Surrogate-model predictions

estimated r²SCAN+rVV10 gives the MgAg(111)/NbPd3(112) interface an interfacial work of separation of 2.7 J m-2. estimated r²SCAN+rVV10 predicts that P42/mnm MoO2(101) on P63/mmc CuAlO2(11-20) (remark: this method failed a lab check: work of separation) has an interfacial work of separation of 1.9 J m-2. estimated r²SCAN+rVV10 predicts that P4/mmm TaRu(101) on I-4 BAsO4(100) (remark: this method failed a lab check: work of separation) has an interfacial work of separation of 2.9 J m-2. estimated r²SCAN+rVV10 gives the NbC(100)/TaSi2(10-10) interface an interfacial work of separation of 2.7 J m-2. estimated r²SCAN+rVV10 gives the Ce(001)/ScPO4(100) (zircon structure) interface (remark: this method failed a lab check: a work of adhesion's change between two substrates) an interfacial work of separation of 1.2 J m-2. estimated r²SCAN+rVV10 predicts that the NbIr3(111)/ZrB2(0001) interface has an interfacial work of separation of 6.1 J m-2. estimated r²SCAN+rVV10 gives the HfN(100)/ZnPdF6(12-32) interface (remark: this method failed a lab check: work of separation) an interfacial work of separation of 5.5 J m-2. estimated r²SCAN+rVV10 predicts that the La(111)/ZrSiO4(101) (zircon structure) interface (remark: this method failed a lab check: a work of adhesion's change between two substrates) has an interfacial work of separation of 1.9 J m-2.